| Formula | Symmetry | Case | Functional | Change of net moment [μB] |
|---|---|---|---|---|
| Al₄ZnNiGe₂ | P3, no. 143 | neutral Ge monovacancy (VGe), Ge-rich limit | ML-r2SCAN | 0.0 |
| InMo₆Zn₈ | R-3, no. 148 | neutral Mo monovacancy (VMo), Mo-rich limit | ML-r2SCAN+rVV10 | 0.0 |
| La₃Cu₃Bi₄ | I-43d, no. 220 | neutral Bi monovacancy (VBi), Bi-rich limit | ML-r2SCAN+rVV10 | 0.9 |
| Ta₂SrN | P6₃/mmc, no. 194 | neutral N monovacancy (VN), N-rich limit | ML-r2SCAN | 0.0 |
| LaPtSc | P-62m | neutral La vacancy, La-rich | ML-r2SCAN | 0.0 |
| LuAc2AlO6 | R-3 | neutral Al vacancy, Al-rich | ML-r2SCAN | 1.1 |
| Ba₂NiPtGe₂ | P-6m2, no. 187 | neutral Pt monovacancy (VPt), Pt-rich limit | ML-r2SCAN | 0.0 |
| Mn₄Be₈GeAs₃S₁₆ | P2₁/m, no. 11 | neutral Mn monovacancy (VMn), Mn-rich limit | ML-r2SCAN | 3.9 |
| niobium digermanide | Cmcm, no. 63 | neutral Ge monovacancy (VGe), Ge-rich limit | ML-r2SCAN | 0.0 |
| La₂RuIr₃Si₄ | P-4m2, no. 115 | neutral Si monovacancy (VSi), Si-rich limit | ML-r2SCAN | 0.0 |
| CrVMoO₇ | P-1, no. 2 | neutral Mo monovacancy (v(Mo)), Mo-rich limit | ML-r2SCAN+U | 0.3 |
| Ca₆ZrSe₈ | Fm-3m, no. 225 | neutral Ca monovacancy (VCa), Ca-rich limit | ML-r2SCAN | 0.0 |
| La₂AgZn₄Ga₃ | P-4m2, no. 115 | neutral Ag monovacancy (VAg), Ag-rich limit | ML-r2SCAN | 0.0 |
| PbGeO₄ | I4₁md, no. 109 | neutral O monovacancy (VO), O-rich limit | ML-r2SCAN | 0.0 |
| Sc₃Pt₂Zn₂Ge₄ | Immm, no. 71 | neutral Zn monovacancy (VZn), Zn-rich limit | ML-r2SCAN | 0.0 |
| Mg3Pt4Zn | I4/mmm | neutral Mg vacancy, Mg-rich | ML-r2SCAN | 0.0 |
| cesium tetrachloromercurate | I4/mmm, no. 139 | neutral Cl monovacancy (VCl), Cl-rich limit | ML-r2SCAN | 0.9 |
| Ga2O3 | R-3c | neutral O vacancy, O-rich | ML-r2SCAN | 0.0 |
| Ca₃Y₄Hf₃Ru₂O₂₃ | P2₁/c, no. 14 | neutral Hf monovacancy (VHf), Hf-rich limit | ML-r2SCAN | 0.0 |
| strontium telluride | R3m, no. 160 | neutral Te monovacancy (VTe), Te-rich limit | ML-r2SCAN+rVV10 | 0.0 |
| Ta3CoGeWS13 | C2/m | neutral Ta vacancy, Ta-rich | ML-r2SCAN | 0.3 |
| RaIrO₃ | C2/m, no. 12 | neutral Ra monovacancy (VRa), Ra-rich limit | ML-r2SCAN | 0.6 |
| Ta₈Te₉ | R-3m, no. 166 | neutral Te monovacancy (VTe), Te-rich limit | ML-r2SCAN+rVV10 | 0.0 |
| Sc₂SbO₂ | I4/mmm, no. 139 | neutral O monovacancy (VO), O-rich limit | ML-r2SCAN | 0.0 |